Machine-learning estimates, not calculations

crystal & space group & system & functional & remark & result \\
\hline
4H-SiC & P63mc & vacancy of Si next to interstitial Cu & estimated hybrid DFT (HSE06) & - & binding energy of the complex ((V$_{Si}$–Cu$_{i}$)$^{2-}$ from V$_{Si}^{3-}$ + Cu$_{i}^{+}$, > 0 is attractive) 4.35 eV \\
monoclinic HfO2 & P21/c & Y on Hf's site next to interstitial Be & ML-estimated hybrid DFT (HSE06) & - & binding energy of the complex (neutral defects, > 0 is attractive) 3.81 eV \\
ordered Hf$_{0.5}$Zr$_{0.5}$O$_{2}$ & Pc, no. 7 & As interstitial migration, ordered ferroelectric, +1 charge state & ML-hybrid DFT (HSE06) & - & migration barrier 1.28 eV \\
corundum (Al$_{2}$O$_{3}$) & - & Te-F pair (Te$_{O}$–F$_{O}$) & surrogate hybrid DFT (HSE06) & shallow levels aren't counted & (2+/3+) triple donor level above the valence band 1.37 eV \\
O$_{2}$Zr & P4$_{2}$/nmc, no. 137 & Si interstitial migration, tetragonal, neutral & estimated DFT (r2SCAN) & - & migration barrier 1.34 eV \\
diamond cubic Si & - & Mn-N pair (Mn$_{i}$–N$_{Si}$) & ML-hybrid DFT (HSE06) & shallow levels aren't counted & (0/+) donor level above the valence band 0.54 eV \\
α-quartz O$_{2}$Si & - & F-Ca pair (F$_{O}$–Ca$_{Si}$) & ML-hybrid DFT (HSE06) & shallow levels aren't counted & (+/2+) double donor level above the valence band 0.45 eV \\
beta-Ga2O3 & C2/m & As on O's site next to F on O's site & ML-estimated hybrid DFT (HSE06) & - & binding energy of the complex (E$_{F}$ = E$_{v}$ + E$_{g}$/2, > 0 is attractive) -0.04 eV \\
Cu$_{2}$O & Pn-3m, no. 224 & Cr interstitial migration, cuprite, +3 charge state & ML-estimated hybrid DFT (HSE06) & - & migration barrier 0.66 eV \\
GaInO$_{4}$Zn & P2/m, no. 10 & Be-Be pair (Be$_{Zn}$–Be$_{In}$), ordered alloy & ML-predicted hybrid DFT (HSE06) & shallow levels aren't counted & acceptor ionization energy (-/0) 0.9 eV \\
rutile GeO$_{2}$ & - & Lu-F pair (Lu$_{Ge}$–F$_{O}$) & surrogate hybrid DFT (HSE06) & shallow levels aren't counted & (0/+) donor level above the valence band 0.28 eV \\
hexagonal GaN & - & Cu-P pair (Cu$_{i}$–P$_{N}$) & ML-estimated hybrid DFT (HSE06) & - & binding energy of the complex ((P$_{N}$–Cu$_{i}$)$^{2+}$ from P$_{N}^{0}$ + Cu$_{i}^{2+}$, > 0 is attractive) 0.32 eV \\
2H-AlN & - & Na-vacancy pair (Na$_{i}$–V$_{N}$) & estimated hybrid DFT (HSE06) & shallow levels aren't counted & acceptor ionization energy (-/0) 4.67 eV \\
2H-WSe2 & P63/mmc & Ca on W's site next to interstitial F & ML-hybrid DFT (HSE06) & - & binding energy of the complex (neutral defects, > 0 is attractive) 1.08 eV \\
C & Fd-3m, no. 227 & Sb-P pair (Sb$_{C}$–P$_{C}$) & estimated hybrid DFT (HSE06) & shallow levels aren't counted & (-/0) acceptor level below the conduction band 0.4 eV \\
wurtzite OZn & - & Zn-Sn pair (Zn$_{O}$–Sn$_{Zn}$) & surrogate hybrid DFT (HSE06) & - & binding energy of the complex ((Sn$_{Zn}$–Zn$_{O}$)$^{2+}$ from Sn$_{Zn}^{2+}$ + Zn$_{O}^{0}$, > 0 is attractive) 0.94 eV \\
bixbyite In$_{2}$O$_{3}$ & Ia-3, no. 206 & Zn-Ca pair (Zn$_{In}$–Ca$_{In}$) & ML-hybrid DFT (HSE06) & - & binding energy of the complex ((Ca$_{In}$–Zn$_{In}$)$^{0}$ from Ca$_{In}^{0}$ + Zn$_{In}^{0}$, > 0 is attractive) 1.09 eV \\